The following values are all machine-learning estimates of the named functional's results, rather than calculations or measurements. Some random noise has been added.

For a defect pair in SiGe, ordered as zinc blende (the real alloy is random) with one Pd atom in an interstitial position next to one Ru atom in place of a host Si atom, ML-HSE06 gives the pair dissociation energy (energy needed to split the neutral pair into isolated neutral defects) as 1.47 eV.
The predicted complex binding energy (sum of the two neutral formation energies minus that of the neutral pair) for silicon containing the Sc interstitial and substitutional As as nearest neighbours, using ML-HSE06, is about 0.61 eV.
ML-HSE06 puts the neutral-pair binding energy for a defect pair in SiGe, ordered as zinc blende (the real alloy is random) with Mn occupying one Si site next to the F_Ge substitutional defect at about 1.76 eV.
Within the ML-HSE06 approximation, the neutral complex binding energy for a vacancy on the Ti sublattice in the first coordination shell of a single C atom replacing O in anatase TiO2 takes the value 5.2 eV.
In the ML-r2SCAN description of the Mn_i defect at the interface of ZrGe (FeB type) on Si(111) (remark: an idealized interface), the segregation energy (final minus initial energy as the dopant leaves the semiconductor interior for the best interface site) is -2.4 eV.
According to ML-r2SCAN, the dopant segregation energy for one Pt atom in an interstitial position at the interface between Ti2In5 (relaxed from COD 7222709) and Si(111) (remark: an idealized interface) equals -1.88 eV.
[ML-HSE06] The sequential binding energy (energy with which the preformed neutral cluster holds one further neutral interstitial) for germanium containing one Cr atom in an interstitial position attached to the dopant-decorated vacancy Sb2V is 2.7 eV.
The binding energy (cost of moving the two defects far apart, all species neutral) that ML-HSE06 assigns to a pair of adjacent defects in 4H-SiC comprising a single F atom replacing C and substitutional S on the C site is about 1.6 eV.
